Estimates, from a fitted model

# ML-estimated bulk modulus [GPa]; ML-estimated nanoindentation hardness [GPa]; ML-estimated Debye θ [K]
Nb5Se2 160 6.1 345
Pt2PdSn 206 3.0 273
CaP 58 4.2 409
Na4Ge24 58 3.7 283
CSe (P63/mmc) 6.4 1.6 128
MgGeLi2 (I-42d) 43.4 3.2 477
Mn2.43Fe0.47Ca0.12Al1.98Ti0.3Si2.7O12 (Ia-3d) 171 14 710
HfBr4 (hafnium tetrabromide) 11.7 0.69 118